Estimated by a model fitted to DFT

{"formula": "Al2O3", "sg": "C2/m", "case": "Se migration by the interstitial mechanism, θ-phase, charge 0", "xc": "ML-predicted r²SCAN", "migration barrier [eV]": 0.19}
{"formula": "2H-S2W", "case": "Li–Y defect pair (Li_W–Y_W)", "xc": "estimated HSE06", "binding energy (positive if they attract) (Li_W(0) + Y_W(0) → Li_W–Y_W(0)) [eV]": 1.67}